To the reader: each result here is what a machine-learned model estimates the named functional would give, not a calculation or measurement. Some random noise has been added.

As for a substitutional Mg atom as a nearest neighbour of Ni occupying one Si site in silicon, the defect binding energy (pair and separate parts all uncharged, positive means bound) with ML-estimated HSE06 comes out at 0.80 eV.
Here the binding energy (energy released when two neutral defects form a neutral pair) for the first-neighbour pair formed by Ba substituting for Si and the W_i defect in SiGe is given by ML-estimated HSE06 as 2.2 eV.
The ML-estimated HSE06 prediction for the neutral-pair binding energy (positive when the pair is more stable than its separate neutral parts) of a defect pair in silicon with substitutional Zr next to Zr on a host lattice site is about 2.24 eV.
For the pair dissociation energy (energy needed to split the neutral pair into isolated neutral defects) for silicon containing a single Zn atom replacing Si and substitutional S on the Si site as nearest neighbours, the ML-estimated HSE06 value is 2.6 eV.
For reference, the ML-estimated HSE06 binding energy (energy released when two neutral defects form a neutral pair) for the nearest-neighbour configuration of vanadium at a site normally held by Si and the Sr-on-Ge substitution in SiGe (F-43m) is about 2.8 eV.
